None of the values below was calculated or measured; each is a machine-learned estimate of what the named method would yield. Some random noise has been added.

The estimated DFT (r2SCAN) data give the best-site segregation energy for Ga substituting for Si at the plane of contact between Y2In (relaxed from COD 1539401) and SiGe(100) (remark: an idealized interface) as -0.8 eV.
In the case of the Se_Ge substitutional defect at the interface of YIr2 on Ge(110) (remark: an idealized interface), the best-site segregation energy (interface minus semiconductor interior) from estimated DFT (r2SCAN) is -2.8 eV.
Entry for the Cd/Si(110) interface with the vanadium interstitial (remark: an idealized interface): estimated DFT (r2SCAN) solute segregation energy (energy with the dopant at its preferred interface site less that with it in the semiconductor) = about -0.8 eV.
The predicted segregation energy (negative when the best interface site is more stable than a site inside the semiconductor) for amorphous CaO on Si(100) with Sn on the Si sublattice at the interface (remark: an idealized interface; a learned potential made the glass), using estimated DFT (r2SCAN), is about -0.2 eV.
The estimated DFT (r2SCAN) data give the dopant segregation energy (positive if the dopant prefers the semiconductor interior to every interface site) for the LaSi (FeB type)/Ge(110) heterointerface hosting Ga occupying one Ge site (remark: an idealized interface) as -0.6 eV.
For reference, the estimated DFT (r2SCAN) segregation energy (final minus initial energy as the dopant leaves the semiconductor interior for the best interface site) for the Er/Si(110) interface with an extra Ti atom between lattice sites (remark: an idealized interface) is about -1.8 eV.
Applied to the ScZn/Si(100) interface with an extra Cu atom between lattice sites (remark: an idealized interface), estimated DFT (r2SCAN) gives the segregation energy as -1.3 eV.
With estimated DFT (r2SCAN), the interfacial dopant segregation energy for one Bi atom in place of a host Ge atom at the junction of Be and Ge(110) (remark: an idealized interface) is -0.84 eV.
System: the vanadium interstitial at the interface between amorphous Y0.8Sr0.2O1.4 and Si(100) (remark: an idealized interface; a learned potential made the glass); functional: estimated DFT (r2SCAN); segregation energy (negative when the best interface site is more stable than a site inside the semiconductor): 0.32 eV.
Property: segregation energy (minimum dopant energy over interface sites minus its energy within the semiconductor); system: a single vanadium interstitial at the interface of amorphous Sn0.6Zn0.4O1.6 on Si(100) (remark: an idealized interface; a learned potential made the glass); estimated DFT (r2SCAN) value: -1.8 eV.
